Estimates from a network trained on simulations for possibly hypothetical materials:

Crystal & Symmetry & Theory & Estimated energy band gap [eV] \\
\hline
Ba₃Mg₄Zn₄ & No. 217 & ML-DFT (r2SCAN) & 0.0 \\
Ru₃Ge₄Sb₃ & No. 229 & ML-DFT (r2SCAN) & 0.0 \\
Rb₂Ag₃Br₅ & No. 12 & ML-r2SCAN+rVV10 & 2.1 \\
Zn₂Ga₂Si₂Sn₆O₁₅ & No. 14 & ML-r2SCAN+rVV10 & 2.2 \\
ScNi₂TePd₅Pt₅ & No. 139 & ML-DFT (r2SCAN) & 0.0 \\
Na7La8Hf2Sc8Ga7 & P4/nmm & ML-r2SCAN+rVV10 & 0.0 \\
Mg5MoO8 & Pnnm & ML-DFT (r2SCAN) & 2.6 \\
Ra₂YOsO₆ & No. 225 & ML-r2SCAN+U+rVV10 & 0.9 \\